Estimates from a network trained on simulations:

Task: estimate the ML-HSE06+SOC result for the GaAsSb (87.5% Sb)–AlGaSb (18.75% Al) heterointerface (substrate: InP(001)) (remark: this method failed a lab check).
Answer: VBM of the first layer relative to the second layer -0.01 eV

Q: What does ML-HSE06+SOC give for the InGaAs (81.25% In)–In0.9375Al0.0625As0.625P0.375 heterointerface (substrate: AlSb(001)) (remark: this method failed a lab check)?
A: The VBM of the first layer relative to the second layer is 0.14 eV.

Task: estimate the ML-HSE06+SOC result for the AlAsSb (62.5% Sb)–In0.875Ga0.125As0.3125P0.6875 heterointerface (substrate: InAs(110)) (remark: this method failed a lab check).
Answer: VBM of the first layer relative to the second layer 0.22 eV

Task: estimate the ML-HSE06+SOC result for the HgCdTe (68.75% Hg)–InGaP (87.5% In) heterointerface (substrate: In0.125Al0.875Sb(001)) (remark: this method failed a lab check).
Answer: VBM of the first layer relative to the second layer 0.48 eV

Q: What does ML-HSE06+SOC give for the InAlP (81.25% In)–Si0.46875Ge0.5Sn0.03125 heterointerface (substrate: In0.625Al0.375As(001)) (remark: this method failed a lab check)?
A: The VBM of the first layer relative to the second layer is -0.81 eV.

Q: What does ML-HSE06+SOC give for GaAs0.6875P0.3125/In0.1875Al0.8125P on GaAs(110) (remark: this method failed a lab check)?
A: The VBM of the first layer relative to the second layer is 0.76 eV.

Task: estimate the ML-HSE06+SOC result for the In0.75Ga0.25As0.625P0.375–ZnCdSe (31.25% Zn) heterointerface (substrate: InP(001)) (remark: this method failed a lab check).
Answer: VBM of the first layer relative to the second layer 0.64 eV

Q: What does ML-HSE06+SOC give for Hg0.125Zn0.875Te/Al0.75Ga0.25As0.0625Sb0.9375 on In0.475Al0.525As(001) (remark: this method failed a lab check)?
A: The VBM of the first layer relative to the second layer is -0.32 eV.